Q: What does ML-r2SCAN meta-GGA give for orthorhombic Ba9Al16Zn8Cu6Pt3 (Immm)?
A: The daylight through a 10 nm film is 26.9 %.

Q: What does ML-r2SCAN meta-GGA give for Ba8AlGa (Pm-3m)?
A: The daylight through a 10 nm film is 45.8 %.

Q: What does ML-r2SCAN meta-GGA give for cubic ScNi4Ag (F-43m)?
A: The daylight through a 10 nm film is 25.6 %.

Q: What does ML-r2SCAN meta-GGA give for rhombohedral Sr4CuRh2Al (R-3m)?
A: The daylight through a 10 nm film is 39.8 %.